formula & space group & theory & result \\
\hline
Bi4Ir2SnGe & Immm & ML-r2SCAN & C44 31.2 GPa \\
C10H15N9Zn & P21, no. 4 & ML-r2SCAN+rVV10 & net magnetization 0.000 μ_B/atom \\
Cu2Au2Si & Fmm2, no. 42 & ML-r2SCAN & σ_abs/V for a small spherical nanoparticle in water at λ = 400–700 nm 13.1 μm²/μm³ \\
Ca2PuO5 & P1, no. 1 & ML-r2SCAN+U & site magnetic moment (max.) 1.94 μB \\
RhCoAu3 & P-1 & ML-r2SCAN & predicted fundamental gap including spin–orbit effects 0.00 eV \\
Sr3Mg9Cu4O16 & P3m1, no. 156 & ML-r2SCAN & largest longitudinal piezoelectric charge coefficient 2.3 pC/N \\
Hf5WFe4 & P4/mmm, no. 123 & ML-r2SCAN & rms Fermi velocity ⟨v_F²⟩^(1/2) 4.06 ×10⁵ m/s \\
Ba3ScAlIn2Sb6 & Pc, no. 7 & ML-r2SCAN+rVV10 and r2SCAN & absolute value of the hydrostatic piezoelectric modulus dh 2.22 pC/N \\